# A fitted model's guesses for possibly hypothetical materials (not calculations)

With ML-r²SCAN+rVV10, we obtain for AgMg₃GaS₅ (space group P2₁3) a density of 3.10 g/cm³.
With ML-r2SCAN, we obtain for CaBe5N4 (space group I-4) a density of 2.82 g/cm³.
Calculations on CaY₃CuP₄Pt₄ (space group P-3m1) with ML-r2SCAN yield a density of 8.68 g/cm³.
With ML-r2SCAN, we obtain for Y₄ZnCSb (space group Cmcm) a density of 5.34 g/cm³.